# Predictions of a model fitted to DFT for possibly hypothetical materials (not simulated directly)

Formula  Space group  System  Functional  Remark  Result
a-ZrO$_2$ with a LuZr overlayer  -  -  ML-r2SCAN  a learned potential made the glass; this method failed a lab check  Φ$_m$,eff 3.6 eV
junction between In$_{0.1875}$Ga$_{0.8125}$As$_{0.3125}$Sb$_{0.6875}$ and GaSb on a (001) GaSb substrate  -  -  ML-HSE06+SOC  this method failed a lab check  conduction band offset of GaSb with respect to In$_{0.1875}$Ga$_{0.8125}$As$_{0.3125}$Sb$_{0.6875}$ 0.4 eV
ScMoO4F  C2/m  -  ML-r2SCAN  -  formation enthalpy -3.0 eV per atom
Rh2Si2O7  C2/m  (201) surface, from the bulk band edges  ML-r2SCAN  -  E$_{vac}$ − E$_{VBM}$ 6.7 eV
RbY$_3$F$_{10}$  Fm-3m  -  ML-evGW0  -  estimated VBM–CBM gap 11.3 eV
In$_2$TiTe$_4$  I-4  -  ML-r2SCAN+rVV10  -  average lattice thermal conductivity κ$_L$ at room temperature without isotope scattering (Boltzmann transport equation, r2SCAN) 1.8 W/mK
orthorhombic Y$_3$TaO$_7$ (110) grown on cubic Sc$_2$O$_3$ (100)  -  -  ML-r2SCAN+rVV10 with HSE06 band edges  -  valence band offset of Y$_3$TaO$_7$ with respect to Sc$_2$O$_3$ 0.3 eV
BaNb$_2$O$_4$  Cmm2  H$_{i}$ center  an ML model of the study of a defect (r2SCAN, against HSE06's band edges)  further charges may be stable  defect formation energy E$_f$ (E$_F$ at midgap, most favorable chemical potentials) 1.3 eV
CrCS  P2$_1$3  -  ML-r2SCAN and HSE06  -  static relative permittivity 15
GaN with an a-Sm$_2$Si$_2$O$_7$ overlayer  -  -  ML-r2SCAN with hybrid band edges  a learned potential made the glass; this method failed a lab check; 4f levels left out  CBO (Sm$_2$Si$_2$O$_7$ minus GaN) 2.7 eV
β-Al1.25In0.5Ga0.25O3/β-AlIn0.5Ga0.5O3 on β-Ga2O3(001)  -  -  an ML model of a dielectric-dependent hybrid+SOC  this method failed a lab check  conduction band offset of β-AlIn$_{0.5}$Ga$_{0.5}$O$_3$ with respect to β-Al$_{1.25}$In$_{0.5}$Ga$_{0.25}$O$_3$ -0.3 eV
bilayer YOBr  -  -  ML-r2SCAN+rVV10  this method failed a lab check  separation work 0.24 J/m^2
Li4Mg2GeSe2  P-3m1  -  ML-r2SCAN  -  ε$_{elec}$ from r2SCAN 6.8
ZrGaPoBr$_3$  P1  -  ML-HSE06  -  estimated VBM–CBM gap 1.3 eV
ordered Cd$_{0.75}$Zn$_{0.25}$Se  P-43m  Li$_{Cd}$ center, in the growth that favours it most  ML-r2SCAN+rVV10 with HSE06 band edges  further charges may be stable  formation energy with the Fermi level at midgap 0.3 eV
amorphous GaAsSe (atomic ratio Ga:As:Se = 36:11:53)  -  -  ML-r2SCAN  a learned potential made the glass  zero-frequency dielectric constant 12